Predictions of a model fitted to DFT for materials that may not exist (not first-principles results).

| Compound | Symmetry | System | Method | Remark | Result |
|---|---|---|---|---|---|
| TaSe2 contact to ZrNCl monolayer | - | - | ML-r²SCAN+rVV10 | - | unrelaxed W_sep 0.23 J m⁻² |
| triclinic Er6UCl10 | P-1 | - | ML-GW (G0W0@r²SCAN) | 4f levels left out | estimated bandgap 0.93 eV |
| tetragonal CdMnO2 | I4/m | (001) surface | ML-DFT-r2SCAN | - | E_vac − E_VBM 4.21 eV |
| orthorhombic Ba5Al2Te8 | Fmm2 | - | ML-DFT-r2SCAN | - | estimated bandgap 2.04 eV |
| monoclinic NiFeSi2O6 | C2/c | - | ML-r²SCAN+U | - | CBM effective mass 14.4 m0 |
| trigonal Mg2HgH6 | P-31m | - | ML-DFT-r2SCAN | - | direction-averaged phonon thermal conductivity of the isotopically pure crystal at 300 K from the Boltzmann transport equation with r2SCAN 6.2 W m-1 K-1 |
| Re3B/BeTe(001) | - | - | ML-r²SCAN with HSE06 band edges | this method failed a lab check | φBn 2.07 eV |
| Ir(001) on MoC(10−11) | - | - | ML-r²SCAN+rVV10 | this method failed a lab check | separation work 5.18 J m⁻² |